Surrogate-model predictions

Cmmm BiTi8O7(010) on I4/mmm In(110); surrogate r²SCAN+rVV10; ideal work of separation 0.95 J m-2
CaZn$_2$P$_2$(10-11) (P-3m1)/K$_2$HgO$_2$(001) (I4/mmm) interface; surrogate r²SCAN+rVV10; ideal work of separation 0.55 J m-2
La(001) on top of ζ-Fe2N-type V$_2$C(110); surrogate r²SCAN+rVV10 (remark: this method has passed no lab check, and failed one on pairs that react); ideal work of separation 3.04 J m-2
LiGa(111) (Fd-3m)/BeSe(100) (F-43m) interface; surrogate r²SCAN+rVV10 (remark: this method failed a lab check: work of separation); ideal work of separation 1.03 J m-2
SrPd$_2$(111) (Fd-3m)/Ta$_2$C(0001) (P-3m1) interface; surrogate r²SCAN+rVV10; ideal work of separation 2.72 J m-2
Pnma CaSnO3(010) on F-43m CuCl(110); surrogate r²SCAN+rVV10; ideal work of separation 0.85 J m-2
LaPb$_3$(111) (Pm-3m)/Zr$_3$AlN(001) (Cmcm) interface; surrogate r²SCAN+rVV10; ideal work of separation 2.2 J m-2
Ni(001) on GaN(10−10) (wurtzite structure); surrogate r²SCAN+rVV10 (remark: this method failed its lab check); ideal work of separation 2.84 J m-2
Pd(111) on top of rock salt-type NaF(001); surrogate r²SCAN+rVV10 (remark: this method failed a lab check: a work of adhesion's change between two substrates); ideal work of separation 0.47 J m-2
Sr(001) on top of K-terminated cubic perovskite-type KMgF$_3$(001); surrogate r²SCAN+rVV10 (remark: this method failed a lab check: a work of adhesion's change between two substrates); ideal work of separation 0.2 J m-2
Ti$_8$C$_5$(01-12) (R-3m)/CrO$_2$(100) (P4$_2$/mnm) interface; surrogate r²SCAN+rVV10; ideal work of separation 4.05 J m-2
Ar(100) (Fm-3m)/RbCl(100) (Fm-3m) interface; surrogate r²SCAN+rVV10; ideal work of separation 0.05 J m-2
Fm-3m LaS(100) on Cmcm TaB(111); surrogate r²SCAN+rVV10; ideal work of separation 1.81 J m-2
Fm-3m Li2Te(110) on F-43m GaP(110); surrogate r²SCAN+rVV10; ideal work of separation 0.46 J m-2
Nb$_3$Pt(111) (Pm-3n)/TiC(100) (Fm-3m) interface; surrogate r²SCAN+rVV10; ideal work of separation 3.26 J m-2
AuZn(110) (Pm-3m)/NbGe$_2$(0001) (P6$_2$22) interface; surrogate r²SCAN+rVV10; ideal work of separation 2.14 J m-2
NiSi(111) (Pnma)/CuTe(001) (Pmmn) interface; surrogate r²SCAN+rVV10; ideal work of separation 1.21 J m-2
Zr$_3$Al$_3$C$_5$(0001) (P6$_3$/mmc)/TiO$_2$(110) (P4$_2$/mnm) interface; surrogate r²SCAN+rVV10 (remark: this method failed a lab check: work of separation); ideal work of separation 2.1 J m-2
RbYS$_2$(0001) (R-3m)/BaCu$_2$Se$_2$(101) (Pnma) interface; surrogate r²SCAN+rVV10; ideal work of separation 0.32 J m-2
Co$_2$MnGa(110) (Fm-3m)/HgCdTe$_2$(100) (P-4m2) [zincblende (110)] interface; surrogate r²SCAN+rVV10 (remark: this method failed a lab check: work of separation); ideal work of separation 1.48 J m-2
ZrGe$_2$(001) (Cmcm)/TaRu(101) (P4/mmm) interface; surrogate r²SCAN+rVV10; ideal work of separation 3.7 J m-2
YF$_3$(101) (Pnma)/CaMg$_2$As$_2$(10-11) (P-3m1) interface; surrogate r²SCAN+rVV10; ideal work of separation 0.65 J m-2
P-3m1 PtSe2(0001) on P-3m1 Li2CeP2(0001); surrogate r²SCAN+rVV10 (remark: this method failed a lab check: work of separation); ideal work of separation 0.49 J m-2
LaN(100) (Fm-3m)/Sr$_3$P$_4$(010) (Fdd2) interface; surrogate r²SCAN+rVV10; ideal work of separation 0.67 J m-2